These calculated values have been blurred a little, so none is exact.

We consider the Si0.4375Ge0.53125Sn0.03125/Ge heterojunction, pseudomorphic on Si0.25Ge0.75(001), for which the approximate HSE06 + spin-orbit coupling hole barrier from Si0.4375Ge0.53125Sn0.03125 into Ge is about -0.24 eV.
Method: approximate hybrid DFT (HSE06); property: metastable transition level ε(0/−) measured down from the CBM; structure: Hf at the Zr position next to interstitial O in monoclinic zirconia; value: 1.99 eV.
Approximate DFT (r2SCAN) lowest obtained energy ΔE_min at 3.23 Å defect spacing and charge +1, measured from the closest-pair configuration for Cd at the Ga position next to F at the N position in hexagonal gallium nitride: about 0.8 eV.
We report the approximate HSE06 + spin-orbit coupling E_seg relative to the bulk for a-Ti0.33Si0.67/Si interface model 2 with As_Si in plane 2 (site 1, 4 Si in the first shell) as -0.99 eV.
